Estimates from a network trained on simulations (not first-principles results)

monoclinic NaFeW2O8 (sodium iron double tungstate) [P2/c, monoclinic] was studied in ML-r2SCAN+U, with PBEsol+U's ε∞, where its low-frequency dielectric constant equals 18.1.
Within ML-DFT-PBEsol, the tetragonal Ni3RhPt12(112) surface [P4/mmm, tetragonal] is found to have a surface energy σ of 1.94 J m⁻².
RhPd6Pt [P4/mmm] was studied in ML-DFT-r2SCAN, where its formation energy equals 0.02 eV per atom.
Pt (001) deposited on Y2SiO5 (001) (X2 oxyorthosilicate structure) was studied in ML-r2SCAN+rVV10 with HSE06 band edges, where its electron injection barrier equals 4.09 eV.
Within ML-r2SCAN+rVV10, Al2O3-BaO glass (molar ratio 73.9:26.1) (remark: a learned potential made the glass) is found to have a modulus of elasticity of 109 GPa.
amorphous Sn10Ge6Te84 was studied in ML-r2SCAN+rVV10 (remark: a learned potential made the glass), where its formation energy relative to the pure elements equals 0.06 eV per atom.
Nickel replacing niobium (Ni(Nb)) in monoclinic Nb2O5 (niobium pentoxide) [C2/c, monoclinic] (in the growth that favours it most) was studied in ML-r2SCAN with HSE06 band edges (remark: further charges may be stable), where its defect formation energy with E_F halfway between the VBM and CBM equals 2.69 eV.
Within ML-r2SCAN+rVV10, the (010) surface of AsSbO5 [P212121] is found to have a valence band maximum below the vacuum level of 9.01 eV.